ML estimates for possibly hypothetical materials (not first-principles results)

formula  symmetry  system  method  remark  result
Sn4OS3  Pm, #6  -  ML-r2SCAN+rVV10  -  hole mass 0.50 m_e
KLaSe2  R-3m, #166  -  ML-r2SCAN and r2SCAN+rVV10  -  static dielectric constant 11.6
amorphous H52C43B5 at 1.324 g/cm³  -  -  ML-r2SCAN+rVV10  a learned potential made the glass  Young's modulus 35.9 GPa
GeS(001) (Pnma) with a BP(110) (F-43m) overlayer  -  -  ML-r2SCAN+rVV10 with HSE06 band edges  -  valence offset (film less substrate) -0.07 eV
Fr2MgSnO3  P2_13, #198  -  ML-hybrid DFT (HSE06)  -  predicted band gap 3.45 eV
Y2Ga7  P-3m1, #164  (11-20)-oriented surface  ML-DFT (r2SCAN)  -  work function 4.14 eV
P-6m2 WN(0001) on Fm-3m Rb2SnCl6(111)  -  -  ML-r2SCAN+rVV10  this method failed a lab check  work of separation 1.34 J/m²
Bi2Mg4O9  P-3c1, #165  H in an interstitial position  ML-DD-RSH-CAM  further charges may be stable  transition level above valence band (0/-1) 3.95 eV
amorphous As27S50Se23  -  -  ML-DFT (r2SCAN)  a learned potential made the glass  static dielectric constant 8.1
Tm(10-10) (P6_3/mmc)/La4Ti3O12(10-14) (R-3) interface  -  -  ML-r2SCAN+rVV10  this method failed a lab check  work of separation 2.19 J/m²
Be3B2Si6  Fmm2, #42  -  ML-DFT (r2SCAN)  -  phonon-limited resistivity at 300 K 14.4 μΩ cm
Ti2Cr2IrS4O4  P3m1, #156  iridium–titanium anti-site defect pair, charge: 0  ML-DFT (r2SCAN)  -  energy to exchange two nearby atoms 1.20 eV
Hf3As4RuO16  Imm2, #44  -  ML-DFT (r2SCAN)  -  electron effective mass 1.67 electron masses
C4H6AgN3  I-42d, #122  -  ML-r2SCAN+rVV10  -  formation energy 0.01 eV per atom
Ca2SiO4  Fd-3m, #227  (100)-oriented surface  ML-DFT (r2SCAN)  -  adsorption energy of H by r2SCAN 0.32 eV
Ba(SeCN)Cl  P2_1/m, #11  -  ML-hybrid DFT (HSE06)  -  predicted band gap 4.83 eV
YbGdV2O8  I-4m2  -  ML-DFT (r2SCAN)  -  hole mass 8.8 m_e
Fm-3m LaTe(100) on I4/mmm Ca4Bi2O(001)  -  -  ML-r2SCAN+rVV10 with HSE06 band edges  this method failed a lab check  electron barrier 0.27 eV
Pnma LaYO3(100) on R-3m Sr3P2O8(0001)  -  -  ML-r2SCAN+rVV10 with HSE06 band edges  -  valence offset (film less substrate) 0.89 eV
interface of In0.1875Al0.125Ga0.6875As0.5P0.5 with In0.0625Al0.9375As0.9375Sb0.0625, coherently strained to (110)-oriented InP  -  -  ML-HSE06+SOC  this method failed a lab check  electron barrier from the first layer into the second 0.54 eV
KRbMgSnSe4  P2/c, #13  -  ML-r2SCAN+rVV10  -  formation energy -1.14 eV per atom
S60Sb13Si27 glass  -  -  ML-r2SCAN+D3  a learned potential made the glass  formation energy -0.50 eV/atom
Ti4RuSi  Cmmm, #65  -  ML-DFT (r2SCAN)  -  predicted band gap 0.00 eV
Pb(111)/BaF2(110) (fluorite structure)  -  -  ML-r2SCAN+rVV10  this method failed a lab check  work of separation 0.27 J/m²